Output of a DFT surrogate for known or invented materials (not first-principles results)

[ML-r2SCAN+rVV10 with HSE06 band edges] Pm-3m TiIr3(110) on P-4m2 Ga2AsP(112) [zincblende (110)] (remark: this method failed a lab check): n-type Schottky barrier height = 1.03 eV
[ML-r2SCAN+rVV10 with HSE06 band edges] I-4 Ni3P(110) on Pmc21 AlInN2(100) [wurtzite (11-20)] (remark: this method failed a lab check): n-type Schottky barrier height = 0.80 eV
[ML-r2SCAN+rVV10 with HSE06 band edges] I4/mmm In(001) on R-3c Ga2O3(0001) (remark: this method failed a lab check): n-type Schottky barrier height = 1.11 eV
[ML-r2SCAN+rVV10 with HSE06 band edges] film of orthorhombic CuTe(001) on cubic CdTe(110) (remark: this method failed a lab check): n-type Schottky barrier height = 0.63 eV
[ML-r2SCAN+rVV10 with HSE06 band edges] P4/mmm MnIr(112) on F-43m GaAs(100) (remark: this method failed a lab check): n-type Schottky barrier height = 1.05 eV
[ML-r2SCAN+rVV10 with HSE06 band edges] film of bcc Mo(110) on rhombohedral Sr3P2O8(0001) (remark: this method failed a lab check): n-type Schottky barrier height = 3.58 eV
[ML-r2SCAN+rVV10 with HSE06 band edges] P-3m1 Zr5Te6(10-11) on Ibam Ba2ZnBi2(010) (remark: this method failed a lab check): n-type Schottky barrier height = 0.26 eV
[ML-r2SCAN+rVV10 with HSE06 band edges] Pnma Co2Si(100) on P42/mmc PtS(101) (remark: this method failed a lab check): n-type Schottky barrier height = 0.80 eV